Estimates for ideal, clean interfaces

{"compound": "Pnma Co2Si(101) on Fm-3m Pb(111)", "method": "ML-estimated r²SCAN+rVV10", "W_sep [J m-2]": 2.41}
{"compound": "Fm-3m Pt(111) on P42/mmc PtS(001)", "method": "ML-estimated r²SCAN+rVV10", "remark": "this method failed a lab check: work of separation", "W_sep [J m-2]": 1.8}
{"compound": "Im-3m Na(100) covered by Pm-3m HfRu(100)", "method": "ML-estimated r²SCAN+rVV10", "W_sep [J m-2]": 1.6}
{"compound": "P21/m ZrTe3(001) on P63/mmc Ti2GaN(0001)", "method": "ML-estimated r²SCAN+rVV10", "W_sep [J m-2]": 2.42}
{"compound": "Pnma Ca2Sn(001) covered by P63/mmc Ti2GaN(0001)", "method": "ML-estimated r²SCAN+rVV10", "remark": "this method failed a lab check: work of separation", "W_sep [J m-2]": 2.09}
{"compound": "C2/c SnNb2O6(001) covered by P-3m1 Ti2O(10-10)", "method": "ML-estimated r²SCAN+rVV10", "remark": "this method failed a lab check: work of separation", "W_sep [J m-2]": 3.41}
{"compound": "Hf(0001) on LaInO3(001) (orthorhombic perovskite structure)", "method": "ML-estimated r²SCAN+rVV10", "remark": "this method failed a lab check: a work of adhesion's change between two substrates", "W_sep [J m-2]": 3.93}
{"compound": "Ni(111)–Ti2N(110) interface", "method": "ML-estimated r²SCAN+rVV10", "remark": "this method has passed no lab check, and failed one on pairs that react", "W_sep [J m-2]": 3.87}